Properties predicted by machine learning.

We ran ML-r2SCAN with hybrid band edges on amorphous BeHfO3 in contact with InAs (remark: a learned potential made the glass; this method failed a lab check) and found that its conduction band offset (BeHfO3 relative to InAs) is 3.78 eV.
When amorphous Sc0.7Y0.3O0.91N0.39 in contact with Si is calculated with ML-r2SCAN with hybrid band edges (remark: a learned potential made the glass; this method failed a lab check), the conduction band offset (Sc0.7Y0.3O0.91N0.39 relative to Si) is 1.21 eV.
When amorphous Hf0.8Mg0.2O1.8 in contact with GaN is calculated with ML-r2SCAN with hybrid band edges (remark: a learned potential made the glass; this method failed a lab check), the conduction band offset (Hf0.8Mg0.2O1.8 relative to GaN) is 1.91 eV.
We ran ML-r2SCAN with hybrid band edges on amorphous Nd2O3 in contact with 1L WS2 (remark: a learned potential made the glass; this method failed a lab check; 4f levels left out) and found that its conduction band offset (Nd2O3 relative to WS2) is 3.10 eV.
We ran ML-r2SCAN with hybrid band edges on amorphous Sn0.9Zr0.1O1.33N0.15 on monolayer WSe2 (remark: a learned potential made the glass; this method failed a lab check) and found that its conduction band offset (Sn0.9Zr0.1O1.33N0.15 relative to WSe2) is -0.68 eV.
When amorphous Si0.9Dy0.1O1.95 in contact with 1L WSe2 is calculated with ML-r2SCAN with hybrid band edges (remark: a learned potential made the glass; this method failed a lab check; 4f levels left out), the conduction band offset (Si0.9Dy0.1O1.95 relative to WSe2) is 2.10 eV.
We ran ML-r2SCAN with hybrid band edges on amorphous Ga0.9Nd0.1O0.91N0.39 on GaN (remark: a learned potential made the glass; this method failed a lab check; 4f levels left out) and found that its conduction band offset (Ga0.9Nd0.1O0.91N0.39 relative to GaN) is 0.29 eV.
We ran ML-r2SCAN with hybrid band edges on amorphous In0.6Si0.4O1.7 in contact with 1L WSe2 (remark: a learned potential made the glass; this method failed a lab check) and found that its conduction band offset (In0.6Si0.4O1.7 relative to WSe2) is -0.73 eV.
When amorphous Mg0.8Ga0.2O1.1 in contact with Ga2AsSb is calculated with ML-r2SCAN with hybrid band edges (remark: a learned potential made the glass; this method failed a lab check), the conduction band offset (Mg0.8Ga0.2O1.1 relative to Ga2AsSb) is 1.59 eV.
When amorphous LuPO4 in contact with GaN is calculated with ML-r2SCAN with hybrid band edges (remark: a learned potential made the glass; this method failed a lab check), the conduction band offset (LuPO4 relative to GaN) is 3.55 eV.
We ran ML-r2SCAN with hybrid band edges on amorphous Al2Ba2O5 in contact with SiGe (remark: a learned potential made the glass; this method failed a lab check) and found that its conduction band offset (Al2Ba2O5 relative to SiGe) is 2.05 eV.
When amorphous Si0.8P0.2O2.1 in contact with InAs is calculated with ML-r2SCAN with hybrid band edges (remark: a learned potential made the glass; this method failed a lab check), the conduction band offset (Si0.8P0.2O2.1 relative to InAs) is 5.11 eV.
When amorphous Hf0.7B0.3O1.85 in contact with GaN is calculated with ML-r2SCAN with hybrid band edges (remark: a learned potential made the glass; this method failed a lab check), the conduction band offset (Hf0.7B0.3O1.85 relative to GaN) is 2.38 eV.
We ran ML-r2SCAN with hybrid band edges on amorphous Hf0.8Zn0.2O1.8 in contact with 4H-SiC (remark: a learned potential made the glass; this method failed a lab check) and found that its conduction band offset (Hf0.8Zn0.2O1.8 relative to 4H-SiC) is 0.65 eV.
We ran ML-r2SCAN with hybrid band edges on amorphous B0.7Sc0.3O1.29N0.14 on GaN (remark: a learned potential made the glass; this method failed a lab check) and found that its conduction band offset (B0.7Sc0.3O1.29N0.14 relative to GaN) is 3.32 eV.
When amorphous Mg0.6Ti0.4O1.4 in contact with GaN is calculated with ML-r2SCAN with hybrid band edges (remark: a learned potential made the glass; this method failed a lab check), the conduction band offset (Mg0.6Ti0.4O1.4 relative to GaN) is 1.11 eV.
We ran ML-r2SCAN with hybrid band edges on amorphous Sc0.7Si0.3O1.65 in contact with InAs (remark: a learned potential made the glass; this method failed a lab check) and found that its conduction band offset (Sc0.7Si0.3O1.65 relative to InAs) is 3.88 eV.
We ran ML-r2SCAN with hybrid band edges on amorphous Ga0.8Ta0.2O1.7 in contact with Si (remark: a learned potential made the glass; this method failed a lab check) and found that its conduction band offset (Ga0.8Ta0.2O1.7 relative to Si) is 0.08 eV.
We ran ML-r2SCAN with hybrid band edges on amorphous Ga2O3 in contact with 1L MoSe2 (remark: a learned potential made the glass; this method failed a lab check) and found that its conduction band offset (Ga2O3 relative to MoSe2) is -0.31 eV.
When amorphous MgZnO2 in contact with Si is calculated with ML-r2SCAN with hybrid band edges (remark: a learned potential made the glass; this method failed a lab check), the conduction band offset (MgZnO2 relative to Si) is -0.03 eV.
When amorphous Y0.6Ti0.4O1.7 on GaN is calculated with ML-r2SCAN with hybrid band edges (remark: a learned potential made the glass; this method failed a lab check), the conduction band offset (Y0.6Ti0.4O1.7 relative to GaN) is 1.19 eV.
When amorphous Mg0.8Ga0.2O1.1 on 4H-SiC is calculated with ML-r2SCAN with hybrid band edges (remark: a learned potential made the glass; this method failed a lab check), the conduction band offset (Mg0.8Ga0.2O1.1 relative to 4H-SiC) is -0.40 eV.
We ran ML-r2SCAN with hybrid band edges on amorphous Sm0.7Sr0.3O1.35 in contact with GaN (remark: a learned potential made the glass; this method failed a lab check; 4f levels left out) and found that its conduction band offset (Sm0.7Sr0.3O1.35 relative to GaN) is 1.28 eV.
When amorphous Hf0.6Sc0.4O1.8 in contact with 4H-SiC is calculated with ML-r2SCAN with hybrid band edges (remark: a learned potential made the glass; this method failed a lab check), the conduction band offset (Hf0.6Sc0.4O1.8 relative to 4H-SiC) is 0.77 eV.
We ran ML-r2SCAN with hybrid band edges on amorphous In2Hf2O7 on GaP (remark: a learned potential made the glass; this method failed a lab check) and found that its conduction band offset (In2Hf2O7 relative to GaP) is -0.37 eV.
When amorphous Hf0.8Al0.2O1.9 in contact with 4H-SiC is calculated with ML-r2SCAN with hybrid band edges (remark: a learned potential made the glass; this method failed a lab check), the conduction band offset (Hf0.8Al0.2O1.9 relative to 4H-SiC) is 0.98 eV.
We ran ML-r2SCAN with hybrid band edges on amorphous Al0.6Y0.4O1.5 in contact with In2AsP (remark: a learned potential made the glass; this method failed a lab check) and found that its conduction band offset (Al0.6Y0.4O1.5 relative to In2AsP) is 3.10 eV.
When amorphous Zr0.9Ta0.1O2.05 on 4H-SiC is calculated with ML-r2SCAN with hybrid band edges (remark: a learned potential made the glass; this method failed a lab check), the conduction band offset (Zr0.9Ta0.1O2.05 relative to 4H-SiC) is 0.30 eV.
We ran ML-r2SCAN with hybrid band edges on amorphous Ta0.8Zr0.2O2.4 on SiGe (remark: a learned potential made the glass; this method failed a lab check) and found that its conduction band offset (Ta0.8Zr0.2O2.4 relative to SiGe) is 1.04 eV.
When amorphous Zn0.7Al0.3O0.84N0.21 in contact with 4H-SiC is calculated with ML-r2SCAN with hybrid band edges (remark: a learned potential made the glass; this method failed a lab check), the conduction band offset (Zn0.7Al0.3O0.84N0.21 relative to 4H-SiC) is -1.17 eV.
We ran ML-r2SCAN with hybrid band edges on amorphous Sc0.8P0.2O1.7 in contact with InSb (remark: a learned potential made the glass; this method failed a lab check) and found that its conduction band offset (Sc0.8P0.2O1.7 relative to InSb) is 3.69 eV.
When amorphous Ba0.6Ti0.4O1.4 in contact with GaN is calculated with ML-r2SCAN with hybrid band edges (remark: a learned potential made the glass; this method failed a lab check), the conduction band offset (Ba0.6Ti0.4O1.4 relative to GaN) is 1.81 eV.